## cadmium(0001)–rock salt-structured lithium fluoride (110) interface
ML-r²SCAN+rVV10 with HSE06 band edges results
n-type SBH: 5.78 eV

## Ge₀.₉₅Sc₀.₀₅O₁.₀₇N₀.₆ glass
ML-hybrid DFT (HSE06) results
remark: a learned potential made the glass
predicted bandgap energy with band tails included: 3.41 eV

## LiHfPd in P4/nmm
ML-DFT (r2SCAN) results
modulus of elasticity in shear: 32.4 GPa

## TaPt₂/InAlP₂(001) metal-semiconductor junction
ML-DFT (r2SCAN) results
interfacial energy per unit area (γ_int): 0.89 J m-2